Neural-network predictions for real and hypothetical materials (not first-principles results):

Crystal & Functional & Remark & Separation work [J m⁻²] \\
\hline
Fm$\bar{3}$m NaCl (100)/I4/mmm Gd$_2$BiO$_2$ (001) & ML-r²SCAN+rVV10 & this method failed a lab check & 0.7 \\
Fm$\bar{3}$m Li$_2$O (111)/R$\bar{3}$m BaTiF$_6$ (11$\bar{2}$0) & ML-r²SCAN+rVV10 & this method failed a lab check & 0.3 \\
P4/mcc NbTe4(100) on P63/mmc BaNiO3(10-10) & ML-r²SCAN+rVV10 & this method failed a lab check & 0.3 \\
Pm$\bar{3}$m TbMg (100)/P4/mmm CoPt (001), lattice match 2 & ML-r²SCAN+rVV10 & this method failed a lab check & 4.5 \\
Fm-3m Pb(111) on F-43m NiMnSb(110) & ML-r²SCAN+rVV10 & this method failed a lab check & 1.4 \\
Cmcm HfTe5(010) on I41/a BaWO4(001) & ML-r²SCAN+rVV10 & this method failed a lab check & 0.3 \\
Pm$\bar{3}$m HoHg (100)/P$\bar{3}$m1 ZrSe$_2$ (0001) & ML-r²SCAN+rVV10 & this method failed a lab check & 2.2 \\
Fm$\bar{3}$m NaF (100)/Pm$\bar{3}$m Fe$_4$N (110) & ML-r²SCAN+rVV10 & this method failed a lab check & 0.9 \\
Im$\bar{3}$m Li (110)/I$\bar{4}$2d CuBSe$_2$ (101) & ML-r²SCAN+rVV10 & this method failed a lab check & 1.6 \\
cubic potassium hexachloroplatinate (110)/tetragonal copper indium sulfide (101) & ML-r²SCAN+rVV10 & this method failed a lab check & 0.3 \\
Pnma BeAl$_2$O$_4$ (100)/Fm$\bar{3}$m PtSn$_2$ (110), lattice match 2 & ML-r²SCAN+rVV10 & this method failed a lab check & 1.2 \\
I4mm BaSrTi$_2$O$_6$ (110) [perovskite (100)]/Fm$\bar{3}$m MgO (100), lattice match 2 & ML-r²SCAN+rVV10 & this method failed a lab check & 1.8 \\
P6$_3$mc GaN (11$\bar{2}$0)/C2/m CuAl (001) & ML-r²SCAN+rVV10 & this method failed a lab check & 2.3 \\
P6$_2$22 TaGe$_2$ (10$\bar{1}$0)/Fm$\bar{3}$m Au (111) & ML-r²SCAN+rVV10 & this method failed a lab check & 2.5 \\
I4/mmm KAgO (101)/P4mm BaTiO$_3$ (110), lattice match 4 & ML-r²SCAN+rVV10 & this method failed a lab check & 0.6 \\
P$\bar{3}$m1 SrMg$_2$As$_2$ (10$\bar{1}$1)/P4$_2$/nmc Nb$_4$O$_5$ (100) & ML-r²SCAN+rVV10 & this method failed a lab check & 1.8 \\